# A fitted model's guesses

Crystal; Space group; Case; Functional; Remark; Result
Ta4V3Rh; P4/mmm; (201) surface; ML-DFT-PBEsol; -; electron work function 4.14 eV
HfOSe; P4/nmm; neutral vacant hafnium site (Va_Hf), Hf-rich; ML-DFT-r2SCAN; -; E_f 8.77 eV
Na9V15In4O26; I4/mmm; -; ML-DFT-r2SCAN; -; modulus of rigidity (G) 72 GPa
lanthanum gadolinium oxide (LaGdO3); Pnma; -; ML-DFT-r2SCAN; without LO-TO splitting; highest-frequency Γ mode without LO–TO splitting 594 cm⁻¹
a-Si19As10Sb40Se31; -; -; ML-r²SCAN+D3; a learned potential made the glass; predicted gap without tail states 1.25 eV
Na2Rb3ReO6; C2/m; -; ML-DFT-HSE06; -; static dielectric constant κ 13.7
antifluorite potassium sulfide; -; tantalum substituting for potassium (Ta_K); ML-DFT-HSE06; further charges may be stable; (+/0) defect level above the top of the valence band 3.04 eV
amorphous Mg48Pd33Si19 oxide; -; -; ML-DFT-r2SCAN; a learned potential made the glass; formation energy per atom -2.42 eV atom⁻¹
a-SiO2/(Zr,Rb)Ox/a-HfO2 (Zr:Rb = 75:25 in the interlayer); -; -; ML-DFT-r2SCAN; "a learned potential made the glass; this method failed a lab check; the HfO2 is largely crystalline"; shift in threshold voltage -0.674 V
a-(B2O3)0.57(La2O3)0.299(SiO2)0.131; -; -; ML-r²SCAN with HSE06's shift; "a learned potential made the glass; this method failed a lab check"; predicted Tauc bandgap Eg 6.52 eV
nickel tantalate (NiTa2O6); P1; Ta/Ni site exchange, charge: 0; ML-r²SCAN+U; -; E_f (close antisite pair) 1.02 eV
Li4TaV11O32; Fmmm; (101) surface; ML-DFT-r2SCAN; -; surface energy σ 0.40 J/m²
lithium in contact with 6H-SiC(000-1); -; -; ML-DFT-r2SCAN; -; interfacial energy per unit area (γ_int) 1.15 J/m²
C12H11ClN2O; P2_1; -; ML-r²SCAN+rVV10; -; effective mass of electrons 6.1 mₑ
amorphous Ga68Al32 oxide; -; -; an ML model of a learned potential; -; density 3.90 g cm⁻³
a-SiO2/(Ge,Be)Ox/a-HfO2 (Ge:Be = 75:25 in the interlayer); -; -; ML-DFT-r2SCAN; "a learned potential made the glass; this method failed a lab check; the HfO2 is largely crystalline"; shift in threshold voltage 0.012 V